{"formula": "ReAgKCl6(2-1-11)", "sg": "P-31c", "case": "from the bulk band edges", "xc": "ML-r²SCAN+rVV10", "ionization potential (IP) [eV]": 6.35}
{"formula": "Nb2TiCa2Si4", "sg": "P4/mmm", "xc": "ML-r²SCAN", "modulus of rigidity (G) [GPa]": 58}
{"formula": "BeTe(110)/Nb6C5 interface", "xc": "ML-r²SCAN with HSE06 band edges", "remark": "this method failed a lab check", "Schottky barrier height for electrons [eV]": 1.71}
{"formula": "AgAlSeS", "sg": "P3c1", "xc": "ML-r²SCAN", "static dielectric constant": 9.8}
{"formula": "AlN(0001)/Y5Sn3 interface", "xc": "ML-r²SCAN with HSE06 band edges", "remark": "this method failed a lab check", "Schottky barrier height for electrons [eV]": 2.06}
{"formula": "CrSc3C4", "sg": "Immm", "case": "Sc_{i} diffusion, path: the easiest", "xc": "ML-r²SCAN on a learned potential's paths", "activation energy for migration [eV]": 0.84}
{"formula": "trigonal Nd2O2Se(01-11)/rhombohedral Sb2TeSe2(0001)", "xc": "ML-r²SCAN+rVV10", "remark": "this method failed a lab check", "work per unit area to separate the interface into two free surfaces [J m-2]": 0.34}
{"formula": "glassy Al0.51B0.28Na0.21O1.29", "xc": "ML-r²SCAN+rVV10", "remark": "a learned potential made the glass", "Young modulus [GPa]": 72}
{"formula": "MnTi3Mg3CaO10", "sg": "P42mc", "xc": "ML-r²SCAN+U", "remark": "without LO-TO splitting", "highest optical phonon frequency at Γ [cm-1]": 716}
{"formula": "In0.25Al0.625Ga0.125As0.25P0.75/AlAs heterojunction on InP(001)", "xc": "ML-HSE06 with spin–orbit coupling", "remark": "this method failed a lab check", "conduction band offset ΔEc (positive if lower in In0.25Al0.625Ga0.125As0.25P0.75) [eV]": 0.08}
{"formula": "C12H12Br2CdN2O2", "sg": "P-1", "case": "F_{O} center", "xc": "ML-HSE", "remark": "further charges may be stable", "trap level Et − Ev (1+/0) [eV]": 1.89}
{"formula": "Cu2InF8", "sg": "I422", "case": "(100) surface", "xc": "ML-RPBE", "carbon adsorption energy calculated with the RPBE functional [eV]": 3.95}
{"formula": "YOF", "sg": "P4/nmm", "case": "paired F-on-O and O-on-F antisites, charge: 0", "xc": "ML-r²SCAN", "energy required to interchange two atoms on nearby lattice sites [eV]": 0.37}
{"formula": "Re4CoFeSrO20", "sg": "P-4b2", "xc": "ML-r²SCAN+U and PBEsol+U", "static dielectric constant": 7.8}
{"formula": "Cu3Pd2Ce", "sg": "P6/mmm", "xc": "ML-r²SCAN", "modulus of rigidity (G) [GPa]": 49}
{"formula": "Pt4Ni5Cu18Ga14Y7", "sg": "R-3m", "xc": "ML-r²SCAN", "enthalpy of formation [eV atom⁻¹]": -0.50}